Task: estimate the ML-r²SCAN result for AgMoAsO<sub>4</sub> (space group P2<sub>1</sub>/c, monoclinic).
Answer: hole mass 1.77 m_0